According to ML-r2SCAN meta-GGA, the AlN(0001)/AuGa interface has an interfacial energy σ of 1.6 J m-2.
At the ML-r2SCAN meta-GGA level, the (0001) surface of CrNb3Te6 in P6322 shows a specific surface energy of 0.5 J m-2.
According to ML-r²SCAN+rVV10, amorphous germanium-selenium-sulfur (32 at.% Ge, 34 at.% Se and 34 at.% S) (remark: a learned potential made the glass) has a mass density of 3.4 g cm⁻³.
According to ML-HSE06 + SOC, GaP0.5Sb0.5/In0.5Ga0.5As on In0.3125Ga0.6875As(001) (remark: this method failed a lab check) has a band offset VBM(GaP<sub>0.5</sub>Sb<sub>0.5</sub>) − VBM(In<sub>0.5</sub>Ga<sub>0.5</sub>As) of 0.2 eV.
According to ML-r2SCAN meta-GGA, a dilute Pd solute in Ir (iridium) in Pm-3n, #223 has an enthalpy of dissolution of the solute from its elemental form of 0.5 eV.
According to ML-r2SCAN meta-GGA, Al<sub>4</sub>CuO<sub>10</sub>Sm<sub>2</sub> in P2<sub>1</sub>/c, #14 (300 K) has an isotopically pure lattice thermal conductivity of 4 W m-1 K-1.
At the ML-r2SCAN meta-GGA level, the (110) face of GeInLi in F-43m, #216 shows a specific surface energy of 0.7 J m-2.
According to ML-HSE06 hybrid DFT, Ba2Tc3Ge3Ir3O21 in Cm has a static k value of 18.
According to ML-r2SCAN meta-GGA, Ta3Fe on amorphous Al2O3 (remark: a learned potential made the glass; this method failed a lab check) has an effective work function (EWF) of 3.9 eV.
At the ML-DFT (PBEsol) level, As<sub>10</sub>Be<sub>2</sub>LuSY<sub>12</sub> in Cmcm, #63 shows an electron-phonon resistivity at 300 K of 36 μΩ-cm.
At the ML-r2SCAN meta-GGA level, the AuSi<sub>3</sub>–a-ZrO<sub>2</sub> interface (remark: a learned potential made the glass) shows an unrelaxed W<sub>sep</sub> of 2.1 J m-2.
At the ML-r²SCAN+rVV10 level, amorphous tin-tellurium-sulfur (9 at.% Sn, 32 at.% Te and 59 at.% S) (remark: a learned potential made the glass) shows a Young's modulus E of 17 GPa.
At the ML-r²SCAN+rVV10 with HSE06 band edges level, Ru(0001) on CsS(101) (remark: this method failed a lab check) shows an electron injection barrier of 1.4 eV.
At the ML-r²SCAN+U and HSE06 level, Co<sub>3</sub>CuO<sub>4</sub> in R-3m, #166 shows a static k value of 10.
According to an ML model of a learned potential, amorphous Y41Si38Al21 oxide has a mass density of 3.7 g cm⁻³.
At the ML-HSE06 hybrid DFT level, Ga<sub>2</sub>Ge<sub>5</sub>O<sub>13</sub> in P-1, #2 shows an estimated energy band gap of 3.9 eV.
According to ML-r²SCAN+rVV10 with HSE06 band edges, the Cr(110)/BeO(10−10) interface has an electron injection barrier of 5.0 eV.
At the ML-r²SCAN with HSE06's shift level, amorphous As54Se46 (remark: a learned potential made the glass; this method failed a lab check) shows an estimated Tauc gap of 1.4 eV.
According to ML-HSE06 hybrid DFT, Hf6CoGa2 in P6222 has an estimated energy band gap of 0.0 eV.
At the ML-HSE06 hybrid DFT level, BaSb<sub>3</sub> in P-1, #2 shows an estimated energy band gap of 0.0 eV.
At the ML-r2SCAN meta-GGA level, amorphous Si54Mg29B17 oxide (remark: a learned potential made the glass) shows a static dielectric constant of 5.4.
At the ML-r²SCAN+rVV10 level, Cl<sub>7</sub>F<sub>9</sub>Pt<sub>4</sub> in P1, #1 shows an estimated energy band gap of 1.4 eV.
According to ML-r²SCAN+rVV10 with HSE06 band edges, SrTl(110) on Tm<sub>2</sub>O<sub>3</sub>(110) (remark: this method failed a lab check; 4f levels left out) has an electron injection barrier of 1.4 eV.
At the ML-r²SCAN+rVV10 with HSE06 band edges level, Tb<sub>Zn</sub> in CdMgS<sub>4</sub>Zn<sub>2</sub> in Pc, #7 (remark: further charges may be stable; 4f levels left out) shows a trap level E<sub>t</sub> − E<sub>v</sub> (+/0) of 3.2 eV.
According to ML-r²SCAN with HSE06 band edges, the ZnO(0001)/Pt<sub>2</sub>Si interface (remark: this method failed a lab check) has an electron injection barrier of -0.6 eV.
According to ML-r²SCAN+rVV10, amorphous Hf<sub>17.7</sub>Sc<sub>8.3</sub>Si<sub>6.2</sub>Zr<sub>2.4</sub>O<sub>65.3</sub> (remark: a learned potential made the glass) has a formation energy per atom of -3.6 eV/atom.
According to ML-r²SCAN+rVV10, the (11-1) face of Cd<sub>3</sub>Na<sub>2</sub>S<sub>6</sub> in C2, #5 has a specific surface energy of 0.4 J m-2.
According to ML-r²SCAN+rVV10 with HSE06 band edges, Al3Sc(111) on TiO2-ended SrTiO3(001) (cubic perovskite structure) has an electron injection barrier of 0.1 eV.
According to ML-r²SCAN+rVV10 with HSE06 band edges, Zn(0001) on NiF<sub>2</sub>(110) (remark: this method failed a lab check) has an electron injection barrier of 2.0 eV.
According to ML-HSE06 + SOC, In0.125Ga0.875As0.125Sb0.875/AlAs0.8125Sb0.1875 on InP(001) (remark: this method failed a lab check) has a band offset CBM(AlAs<sub>0.8125</sub>Sb<sub>0.1875</sub>) − CBM(In<sub>0.125</sub>Ga<sub>0.875</sub>As<sub>0.125</sub>Sb<sub>0.875</sub>) of -0.1 eV.
At the ML-r²SCAN+rVV10 level, As<sub>2</sub>KO<sub>6</sub>Rb in C2/c, #15 shows a formation energy of -1.7 eV/atom.
At the ML-r2SCAN meta-GGA level, AlIn<sub>5</sub>Nb in P4/mmm, #123 shows a formation energy of 0.1 eV/atom.